# Machine-learning estimates

C17H16O4S [Cc, monoclinic] by ML-hybrid DFT (HSE06) -> predicted band gap 4.1 eV
Ga2AsSb (001)/V2AlC interface by ML-r²SCAN with HSE06 band edges (remark: this method failed a lab check) -> electron barrier 0.0 eV
a-Se0.58As0.24Sb0.18 by ML-r²SCAN+D3 (remark: a learned potential made the glass) -> formation energy -0.1 eV/atom
PuNb2N4 [Pnma] by ML-DFT (r2SCAN) -> predicted band gap 0.0 eV
mercury zinc telluride (HgZn3Te4) [Pmn21, orthorhombic], Be replacing Hg by ML-hybrid DFT (HSE06) (remark: further charges may be stable) -> transition level above valence band (0/-1) 1.7 eV
calcium indium aluminum oxide (CaInAlO4) [Imma, orthorhombic] by ML-hybrid DFT (HSE06) -> electronic permittivity 3.3
interface of InxAl1−xAs (x = 0.5625) with In0.3125Al0.6875As0.9375P0.0625 on a (001) InP substrate by ML-HSE06 + SOC (remark: this method failed a lab check) -> hole barrier from the first layer into the second 0.1 eV
interface of Ba0.5Ca0.5Hf0.25Ti0.75O3 with AgNbO3 on a (001) K0.5Na0.5Nb0.5Sb0.5O3 substrate by an ML model of a dielectric-dependent hybrid + SOC (remark: this method failed a lab check) -> hole barrier from the first layer into the second -0.9 eV
bismuth rhodium selenide (BiRhSe) [P213, cubic], I replacing Se by ML-hybrid DFT (HSE06) (remark: further charges may be stable) -> transition level above valence band (+1/0) 0.7 eV
NiSeO3 (nickel selenite) [Pnma, orthorhombic], O vacancy by ML-hybrid DFT (HSE06) (remark: further charges may be stable) -> transition level above valence band (+1/0) 1.7 eV
SrO (100) with a PaAs (100) overlayer by ML-r²SCAN+rVV10 with HSE06 band edges (remark: this method failed a lab check) -> electron barrier 0.7 eV
In0.9375Al0.0625As0.875Sb0.125/InP on InP(110) by ML-HSE06 + SOC (remark: this method failed a lab check) -> hole barrier from the first layer into the second 0.8 eV